# Approximate values from a learned model

| Formula | Theory | Remark | VBO (first layer relative to the second layer) [eV] |
|---|---|---|---|
| KNbO3/NaTaO3 on KNb0.5Sb0.5O3(001) | an ML model of a dielectric-dependent hybrid with spin–orbit coupling | this method failed a lab check | 0.2 |
| BiScO3/BiAl0.5Lu0.5O3 (substrate: LaGaO3(001)) | an ML model of a dielectric-dependent hybrid with spin–orbit coupling | this method failed a lab check | 0.3 |
| KTa0.75Nb0.25O3/Sr0.5Pb0.5TiO3 on LaAlO3(001) | an ML model of a dielectric-dependent hybrid with spin–orbit coupling | this method failed a lab check | -1.5 |
| β-Al0.75In0.25GaO3/β-Al1.25In0.25Ga0.5O3 on β-Al1.25Ga0.75O3(010) | an ML model of a dielectric-dependent hybrid with spin–orbit coupling | this method failed a lab check | 0.2 |
| β-Al$_{1.5}$In$_{0.25}$Ga$_{0.25}$O$_{3}$/β-(Al$_{0.375}$Ga$_{0.625}$)$_{2}$O$_{3}$, (001) orientation, at the in-plane lattice constant of β-Al$_{0.25}$Ga$_{1.75}$O$_{3}$ | an ML model of a dielectric-dependent hybrid with spin–orbit coupling | this method failed a lab check | -0.2 |
| β-Al$_{1.25}$In$_{0.25}$Ga$_{0.5}$O$_{3}$/β-Al$_{0.5}$In$_{0.25}$Ga$_{1.25}$O$_{3}$, (010) orientation, at the in-plane lattice constant of β-Al$_{0.5}$Ga$_{1.5}$O$_{3}$ | an ML model of a dielectric-dependent hybrid with spin–orbit coupling | this method failed a lab check | -0.2 |
| β-Al$_{0.5}$In$_{0.25}$Ga$_{1.25}$O$_{3}$/β-(Al$_{0.75}$In$_{0.25}$)$_{2}$O$_{3}$, (−201) orientation, at the in-plane lattice constant of β-AlGaO$_{3}$ | an ML model of a dielectric-dependent hybrid with spin–orbit coupling | this method failed a lab check | 0.2 |
| SrHfO$_{3}$/CaZr$_{0.5}$Ge$_{0.5}$O$_{3}$, (001) orientation, at the in-plane lattice constant of AgTaO$_{3}$ | an ML model of a dielectric-dependent hybrid with spin–orbit coupling | this method failed a lab check | 0.0 |
| AgSbO$_{3}$/Sr$_{0.5}$Pb$_{0.5}$Zr$_{0.5}$Ti$_{0.5}$O$_{3}$, (001) orientation, at the in-plane lattice constant of GdScO$_{3}$ | an ML model of a dielectric-dependent hybrid with spin–orbit coupling | this method failed a lab check | -0.4 |
| BaGeO$_{3}$/BiSc$_{0.25}$In$_{0.75}$O$_{3}$, (001) orientation, at the in-plane lattice constant of LaScO$_{3}$ | an ML model of a dielectric-dependent hybrid with spin–orbit coupling | this method failed a lab check | -0.7 |
| AgSbO$_{3}$/KNbO$_{3}$, (001) orientation, at the in-plane lattice constant of LaScO$_{3}$ | an ML model of a dielectric-dependent hybrid with spin–orbit coupling | this method failed a lab check | 0.5 |
| NaNbO$_{3}$/KTa$_{0.25}$Nb$_{0.75}$O$_{3}$, (001) orientation, at the in-plane lattice constant of AgNbO$_{3}$ | an ML model of a dielectric-dependent hybrid with spin–orbit coupling | this method failed a lab check | 0.0 |
| β-(Al$_{0.75}$In$_{0.25}$)$_{2}$O$_{3}$/β-Ga$_{2}$O$_{3}$, (−201) orientation, at the in-plane lattice constant of β-Al$_{0.5}$Ga$_{1.5}$O$_{3}$ | an ML model of a dielectric-dependent hybrid with spin–orbit coupling | this method failed a lab check | 0.0 |
| Na$_{0.5}$Ag$_{0.5}$TaO$_{3}$/KTa$_{0.5}$Nb$_{0.5}$O$_{3}$, (001) orientation, at the in-plane lattice constant of Ca$_{0.5}$Pb$_{0.5}$Zr$_{0.5}$Ge$_{0.5}$O$_{3}$ | an ML model of a dielectric-dependent hybrid with spin–orbit coupling | this method failed a lab check | 0.5 |
| La$_{0.5}$Bi$_{0.5}$ScO$_{3}$/LaAl$_{0.5}$Y$_{0.5}$O$_{3}$, (001) orientation, at the in-plane lattice constant of PrScO$_{3}$ | an ML model of a dielectric-dependent hybrid with spin–orbit coupling | this method failed a lab check | 0.8 |
| β-(Al$_{0.375}$Ga$_{0.625}$)$_{2}$O$_{3}$/β-AlIn$_{0.5}$Ga$_{0.5}$O$_{3}$, (010) orientation, at the in-plane lattice constant of β-Al$_{1.25}$In$_{0.5}$Ga$_{0.25}$O$_{3}$ | an ML model of a dielectric-dependent hybrid with spin–orbit coupling | this method failed a lab check | 0.1 |
| AgNbO$_{3}$/SrTiO$_{3}$, (001) orientation, at the in-plane lattice constant of KNbO$_{3}$ | an ML model of a dielectric-dependent hybrid with spin–orbit coupling | this method failed a lab check | 0.5 |
| La$_{0.5}$Bi$_{0.5}$ScO$_{3}$/Ba$_{0.5}$Pb$_{0.5}$TiO$_{3}$, (001) orientation, at the in-plane lattice constant of GdScO$_{3}$ | an ML model of a dielectric-dependent hybrid with spin–orbit coupling | this method failed a lab check | 0.1 |
| PbZr0.5Ti0.5O3/BaSnO3 on BaSnO3(001) | an ML model of a dielectric-dependent hybrid with spin–orbit coupling | this method failed a lab check | 1.3 |
| Ba$_{0.5}$Pb$_{0.5}$ZrO$_{3}$/Ba$_{0.5}$Sr$_{0.5}$Hf$_{0.75}$Sn$_{0.25}$O$_{3}$, (001) orientation, at the in-plane lattice constant of Ba$_{0.5}$Pb$_{0.5}$Hf$_{0.75}$Ge$_{0.25}$O$_{3}$ | an ML model of a dielectric-dependent hybrid with spin–orbit coupling | this method failed a lab check | 1.1 |
| BaTiO$_{3}$/CaZr$_{0.75}$Ti$_{0.25}$O$_{3}$, (001) orientation, at the in-plane lattice constant of SrZr$_{0.5}$Ti$_{0.5}$O$_{3}$ | an ML model of a dielectric-dependent hybrid with spin–orbit coupling | this method failed a lab check | 0.7 |
| KTaO$_{3}$/Ba$_{0.5}$Sr$_{0.5}$Zr$_{0.75}$Hf$_{0.25}$O$_{3}$, (001) orientation, at the in-plane lattice constant of CaZr$_{0.75}$Ti$_{0.25}$O$_{3}$ | an ML model of a dielectric-dependent hybrid with spin–orbit coupling | this method failed a lab check | 0.2 |
| PbHfO$_{3}$/SrSnO$_{3}$, (001) orientation, at the in-plane lattice constant of Ba$_{0.5}$Ca$_{0.5}$TiO$_{3}$ | an ML model of a dielectric-dependent hybrid with spin–orbit coupling | this method failed a lab check | 1.6 |
| PbSnO$_{3}$/SrGeO$_{3}$, (001) orientation, at the in-plane lattice constant of SrTiO$_{3}$ | an ML model of a dielectric-dependent hybrid with spin–orbit coupling | this method failed a lab check | 0.5 |